Datasheet — Cd0.95Zn0.05O
ML-estimated optical dielectric constant ........ 5.3
# room-temperature ML-estimated indentation hardness for Yb$_{0.95}$Ho$_{0.05}$
value = '0.233 GPa'
Caption: NiGeF6 unit cell. ML-estimated formation enthalpy: -2.6 eV/atom.
Thanks — so CaHgO$_2$ has an ML-estimated bulk modulus of 71 GPa, right?
Working with C(SO$_4$)$_2$? Remember its ML-estimated elastic constant C12 is 12.0 gigapascals.
ZnIn$_2$Se$_{0.54}$Te$_{3.46}$ features an ML-estimated bandgap of 1.39 electron volts.
The ML-estimated Debye characteristic temperature of CaSi$_3$Co has a value of 493 kelvin.
Lab notebook, p. 12: SrLi3Si8O4, ML-estimated volume per atom = 15.59 Å³
Moreover, Cr$_3$As has an ML-estimated formation enthalpy per atom of -0.22 eV/atom.
The ML-estimated volume per atom exhibited by BH$_6$C$_3$S$_3$I (space group P-1, No. 2) is 14.2 Å³/atom.
If I recall correctly, KSGeN [Pbcm, No. 57] has an ML-estimated refractive index of 1.98.
Reminder to self: ML-estimated electron work function of Na5AgSn2S7 = 4.54 electronvolts.
The standard ML-estimated band gap of Li3Ga(PO4)2 is 6.86 electron volts.
The reference value for the ML-estimated atomic volume of ScAs$_2$H$_4$NS$_7$ is 18.65 Å³.
Sr$_{0.8}$La$_{0.2}$TiO$_3$: ML-estimated bandgap = 3.18 electron-volts
Input parameters for Mo3Si4 [P42/mnm]: ML-estimated work function = 4.59 eV